Rough figures, taken from calculations and perturbed at random

monoclinic HfO2 (P21/c), Al on Hf's site next to interstitial Cu; approximate DFT-HSE06; Eb (Fermi level in the middle of the gap, isolated defects minus complex) 0.87 eV
wurtzite AlN (P63mc), Li-for-Al substitution complexed with a Sc-for-Al substitution; approximate DFT-HSE06; Eb (Li_Al^-1 + Sc_Al^0 ⇌ (Li_Al-Sc_Al)^-1, isolated defects minus complex) -0.03 eV
HfZrO4 (Pc), Sr-for-Hf substitution complexed with a Sr-for-Hf substitution, chemically ordered alloy; approximate DFT-HSE06 (remark: the host may rearrange around Sr_Hf–Sr_Hf(0)); Eb (Sr_Hf^0 + Sr_Hf^0 ⇌ (Sr_Hf-Sr_Hf)^0, isolated defects minus complex) 0.49 eV
wurtzite GaN (P63mc), Li on Ga's site next to Sc on Ga's site; approximate DFT-HSE06; Eb (Fermi level at the valence band maximum, isolated defects minus complex) 0.11 eV